# Values estimated by a neural network for materials that may not exist

According to ML-HSE06, BaCa2MgTe3Se2 [P-3m1, no. 164] has a predicted band gap of 0.21 eV.